Machine-learning estimates, not calculations

wurtzite AlN, Ga on Al's site next to interstitial H by ML-HSE06 -> equilibrium binding energy at mid-gap 0.16 eV
GaP (F-43m), migration of interstitial Sr, zinc-blende, charge +2 by surrogate HSE06 -> migration barrier 1.46 eV
hexagonal BN, Li replacing a B atom paired with Mg on the B site by ML-estimated HSE06 -> binding energy associated with Li_B(0) + Mg_B(0) → Li_B–Mg_B(0) 2.43 eV
4H-SiC, Pt at a Si site paired with Te replacing a Si atom by estimated HSE06 (remark: shallow levels aren't counted) -> 0/-1 ionization level above the VBM 2.33 eV
β-Ga2O3, Ge on Ga's site next to Sr on Ga's site by surrogate HSE06 (remark: shallow levels aren't counted) -> position of the +1/0 level above the VBM 0.63 eV
alpha-Al2O3 (R-3c), Cu interstitial paired with a H atom at an interstitial site by ML-HSE06 -> binding energy (positive if they attract) (Cu_i(+1) + H_i(-1) → Cu_i–H_i(0)) 1.27 eV
crystalline InGaZnO4, with Ga and Zn ordered in rows, nearest-neighbour configuration of Sc substituting for Zn and an interstitial Fe atom by ML-predicted HSE06 (remark: shallow levels aren't counted) -> transition level for +2/+1 relative to the VBM 2.38 eV
polar orthorhombic HfO2 (Pca21), complex of C in place of one O atom and W substituting for Hf by ML-estimated HSE06 (remark: shallow levels aren't counted) -> transition level above valence band (+8/+6) 1.6 eV
cassiterite (SnO2), 1NN complex of the Y-on-Sn substitution with Mg at a site normally held by Sn by ML-estimated HSE06 (remark: shallow levels aren't counted) -> ε(0/-1) above the valence band maximum 1.18 eV
wurtzite ZnO, Be on the Zn site paired with a F atom at an interstitial site by estimated HSE06 -> binding energy of the pair in charge state 0 0.66 eV
2H-WS2 (P63/mmc), 1NN complex of In on the W sublattice with Lu at a site normally held by W by estimated HSE06 (remark: shallow levels aren't counted) -> ε(-2/-3) − E_V 1.01 eV
rhombohedral LaAlO3, nearest-neighbour configuration of Ga occupying one La site and Y substituting for Al by ML-predicted HSE06 (remark: shallow levels aren't counted) -> ε(0/-2) above the valence band maximum 4.6 eV